Surrogate-model predictions

crystal  method  remark  work of separation [J/m²]
ScSi(010) on cubic CdS(110)  ML-estimated r2SCAN+rVV10  this method failed a lab check: work of separation  1.34
VN(100) on LaYO$_3$(100)  ML-estimated r2SCAN+rVV10  this method failed a lab check: work of separation  1.35
Ce(001) bonded to ZrSi$_2$(001)  ML-estimated r2SCAN+rVV10  this method has passed no lab check, and failed one on pairs that react  2.68
P-31c Ti3O(10-11) on I4/mmm Sr2ZnN2(110)  ML-estimated r2SCAN+rVV10  this method failed a lab check: work of separation  2.52
Ag$_3$Sn(001) on Ti$_2$C(100)  ML-estimated r2SCAN+rVV10  -  2.36
Fm-3m YSe(100) on I4/mmm Pt2Si(100)  ML-estimated r2SCAN+rVV10  -  2.42
ScB$_2$(11$\bar{2}$0) on HfGeO$_4$(103)  ML-estimated r2SCAN+rVV10  this method failed a lab check: work of separation  2.81
Fm-3m TaN(100) on Pm-3m ThRh3(100)  ML-estimated r2SCAN+rVV10  -  4.14
NbIr$_3$(110) on TaSi$_2$(10$\bar{1}$0)  ML-estimated r2SCAN+rVV10  -  5.77
LaSe(100) on Ti$_2$O$_3$(0001)  ML-estimated r2SCAN+rVV10  -  1.58
cubic CdS(111)A on PbTe(111)  ML-estimated r2SCAN+rVV10  -  0.51
Na(110) on SnSb$_2$Te$_4$(0001)  ML-estimated r2SCAN+rVV10  this method failed a lab check: work of separation  0.9
Zr$_2$Ni(101) on TaC(100)  ML-estimated r2SCAN+rVV10  -  3.25
PtSn(10$\bar{1}$0) on BaB$_2$Se$_6$(001)  ML-estimated r2SCAN+rVV10  this method failed a lab check: work of separation  0.42
CoSn$_2$(110) on Ca$_2$Si(001)  ML-estimated r2SCAN+rVV10  this method failed a lab check: work of separation  1.51
Bi$_2$O$_2$S(110) on Cu$_2$CdGeS$_4$(010)  ML-estimated r2SCAN+rVV10  -  0.47
TiGe$_2$(111) on hexagonal NbN(10$\bar{1}$1)  ML-estimated r2SCAN+rVV10  -  2.91
P6/mmm NbB2(10-11) on P63/mmc Tc(10-11)  ML-estimated r2SCAN+rVV10  -  4.72
P6/mmm MgB2(10-10) on P63/mmc Ta2AlC(0001)  ML-estimated r2SCAN+rVV10  -  5.54
Zr$_2$InN(0001) on RbYS$_2$(10$\bar{1}$4)  ML-estimated r2SCAN+rVV10  this method failed a lab check: work of separation  1.22
Fd-3m YIr2(100) on Fm-3m Ag(111)  ML-estimated r2SCAN+rVV10  -  2.55
ZrTe(11$\bar{2}$0) on TiAl$_3$(001)  ML-estimated r2SCAN+rVV10  -  2.37
HfB$_2$(0001) on ZnSe(111)B  ML-estimated r2SCAN+rVV10  this method failed a lab check: work of separation  2.9
FeNi$_3$(111) on CrSBr(001)  ML-estimated r2SCAN+rVV10  this method failed a lab check: work of separation  0.33
P6/mmm SrPd5(0001) on Fm-3m Th(111)  ML-estimated r2SCAN+rVV10  -  4.31
NiMnSb(110) on Sr$_2$SnS$_4$(100)  ML-estimated r2SCAN+rVV10  this method failed a lab check: work of separation  0.98
LuPd(111) on Y$_2$C(0001)  ML-estimated r2SCAN+rVV10  -  2.36
Al(111) on CuBS$_2$(110)  ML-estimated r2SCAN+rVV10  this method failed a lab check: work of separation  0.63
Pm-3m RuAl(100) on P21/c Pd7Se2(10-1)  ML-estimated r2SCAN+rVV10  -  3.93
C2/m Pt3Si(11-1) on I4/mcm Pt3Ge(101)  ML-estimated r2SCAN+rVV10  -  3.54
Ba$_2$Nb$_5$O$_9$(001) on SnF$_4$(001)  ML-estimated r2SCAN+rVV10  this method failed a lab check: work of separation  1.72
PtSb(10$\bar{1}$0) on FeNi(101)  ML-estimated r2SCAN+rVV10  -  2.33